Learned estimates of DFT results (not calculations).

ML-r2SCAN+rVV10 predicts that glassy Ti68Ga15Sb11Se6 (at.%) (remark: a learned potential made the glass) has an average nearest-neighbor bond length of 2.818 angstrom.

ML-r2SCAN+rVV10 gives glassy Si0.82Ge0.18O0.58N0.947 (remark: a learned potential made the glass) an average nearest-neighbor bond length of 1.741 angstrom.

ML-r2SCAN+rVV10 predicts that glassy (SiO2)0.47(SnO2)0.4(ZnO)0.13 (remark: a learned potential made the glass) has an average nearest-neighbor bond length of 1.868 angstrom.

ML-r2SCAN+rVV10 predicts that amorphous Ta76Y21Al3 oxide (remark: a learned potential made the glass) has an average nearest-neighbor bond length of 2.047 angstrom.

ML-r2SCAN+rVV10 predicts that glassy Ge3As26Se71 (at.%) (remark: a learned potential made the glass) has an average nearest-neighbor bond length of 2.407 angstrom.

ML-r2SCAN+rVV10 gives amorphous Ag6Se86S8 (remark: a learned potential made the glass) an average nearest-neighbor bond length of 2.415 angstrom.

ML-r2SCAN+rVV10 gives glassy Bi18Te36Se46 (at.%) (remark: a learned potential made the glass) an average nearest-neighbor bond length of 2.694 angstrom.

ML-r2SCAN+rVV10 gives glassy (Bi2O3)0.333(WO3)0.667 (remark: a learned potential made the glass) an average nearest-neighbor bond length of 2.105 angstrom.

ML-r2SCAN+rVV10 gives glassy B59C41 (at.%, 1.972 g/cm3) (remark: a learned potential made the glass) an average nearest-neighbor bond length of 1.645 angstrom.

ML-DFT-r2SCAN gives amorphous Fe47Co37B16 (remark: a learned potential made the glass) an average nearest-neighbor bond length of 2.473 angstrom.

ML-r2SCAN+rVV10 predicts that amorphous Ge13Sb6As11Se70 (remark: a learned potential made the glass) has an average nearest-neighbor bond length of 2.428 angstrom.

ML-r2SCAN+rVV10 gives amorphous Ti53La41Y6 oxide (remark: a learned potential made the glass) an average nearest-neighbor bond length of 2.239 angstrom.

ML-r2SCAN+rVV10 gives glassy As9Te73Se18 (at.%) (remark: a learned potential made the glass) an average nearest-neighbor bond length of 2.725 angstrom.

ML-r2SCAN+rVV10 predicts that glassy Si68N32 (2.149 g/cm3) (remark: a learned potential made the glass) has an average nearest-neighbor bond length of 2.064 angstrom.

ML-r2SCAN+rVV10 predicts that glassy Al54Zr16C24O6 (at.%, 2.024 g/cm3) (remark: a learned potential made the glass) has an average nearest-neighbor bond length of 2.216 angstrom.

ML-r2SCAN+rVV10 gives glassy Ni65Si27H8 (at.%, 2.423 g/cm3) (remark: a learned potential made the glass) an average nearest-neighbor bond length of 2.183 angstrom.

ML-r2SCAN+rVV10 gives amorphous B73Sc18Na9 oxide (remark: a learned potential made the glass) an average nearest-neighbor bond length of 1.737 angstrom.

ML-r2SCAN+rVV10 gives glassy (ZrO2)0.913(P2O5)0.087 (remark: a learned potential made the glass) an average nearest-neighbor bond length of 2.071 angstrom.

ML-r2SCAN+rVV10 gives glassy (Bi2O3)0.732(SnO2)0.214(Ga2O3)0.054 (remark: a learned potential made the glass) an average nearest-neighbor bond length of 2.230 angstrom.

ML-r2SCAN+rVV10 predicts that glassy (Ta2O5)0.519(Al2O3)0.269(SiO2)0.148(Y2O3)0.065 (remark: a learned potential made the glass) has an average nearest-neighbor bond length of 1.930 angstrom.

ML-r2SCAN+rVV10 predicts that amorphous La47Hf44Si9 oxide (remark: a learned potential made the glass) has an average nearest-neighbor bond length of 2.281 angstrom.

ML-r2SCAN+rVV10 predicts that glassy (GeO2)0.9(ZrO2)0.1 (remark: a learned potential made the glass) has an average nearest-neighbor bond length of 1.792 angstrom.

ML-r2SCAN+rVV10 predicts that glassy (In2O3)0.429(TiO2)0.571 (remark: a learned potential made the glass) has an average nearest-neighbor bond length of 2.084 angstrom.

ML-r2SCAN+rVV10 predicts that glassy Ge38Si8S54 (at.%) (remark: a learned potential made the glass) has an average nearest-neighbor bond length of 2.315 angstrom.

ML-r2SCAN+rVV10 gives glassy (ZrO2)0.455(B2O3)0.198(HfO2)0.347 (remark: a learned potential made the glass) an average nearest-neighbor bond length of 1.983 angstrom.

ML-r2SCAN+rVV10 predicts that glassy Sn69B12H19 (at.%, 2.262 g/cm3) (remark: a learned potential made the glass) has an average nearest-neighbor bond length of 2.445 angstrom.

ML-r2SCAN+rVV10 predicts that amorphous Hf47Al41La12 oxynitride with 15% N (remark: a learned potential made the glass) has an average nearest-neighbor bond length of 2.082 angstrom.

ML-r2SCAN+rVV10 predicts that glassy (Ta2O5)0.25(ZrO2)0.4(SiO2)0.35 (remark: a learned potential made the glass) has an average nearest-neighbor bond length of 1.943 angstrom.

ML-r2SCAN+rVV10 predicts that glassy (Ta2O5)0.214(Bi2O3)0.214(HfO2)0.371(TiO2)0.2 (remark: a learned potential made the glass) has an average nearest-neighbor bond length of 2.110 angstrom.

ML-r2SCAN+rVV10 gives amorphous Ni56Hf31Ge13 oxide (remark: a learned potential made the glass) an average nearest-neighbor bond length of 2.046 angstrom.

ML-r2SCAN+rVV10 gives glassy (SnO2)0.508(ZnO)0.387(Al2O3)0.105 (remark: a learned potential made the glass) an average nearest-neighbor bond length of 2.002 angstrom.

ML-r2SCAN+rVV10 gives amorphous Hf64Zr15Ge11Pb10 oxide (remark: a learned potential made the glass) an average nearest-neighbor bond length of 2.125 angstrom.